Estimates, from a fitted model

ML-estimated compression modulus [GPa]
Pt3C = 238
Se$_{0.99}$S$_{0.01}$O$_2$ = 30.8
Sc3Sb = 68
iron hafnium oxide (Fe$_{1.9}$Hf$_{1.1}$O$_4$) = 152
YPtP = 134
yttrium lanthanum hydride (Y$_{0.82}$La$_{0.18}$H$_{1.88}$) = 78
Nb-Pb compound Nb$_{0.7}$Pb$_{0.3}$ = 143
cesium vanadium antimonide (CsV$_2$Sb$_2$) = 28.3
Yb$_3$C$_3$O$_{10}$Br = 97
TiFC = 114
gold palladium telluride (Au$_{0.5}$Pd$_{0.5}$Te$_2$) = 52
magnesium strontium antimonide (Mg$_{2.99}$Sr$_{0.01}$Sb$_2$) = 37.9
calcium molybdenum oxide (Ca$_5$Mo$_5$O$_{17}$) = 148
MgS$_{0.9}$O$_{0.1}$ = 79
strontium calcium cobalt oxide (Sr$_3$CaCo$_4$O$_{12}$) = 135
Ho3.6RhMg1.4 = 58